Estimates for ideal, clean interfaces

Compound; Method; Work of separation [J m⁻²]
F-43m ZnSe(110) on Fm-3m NaBr(110); ML-estimated r2SCAN+rVV10; 0.6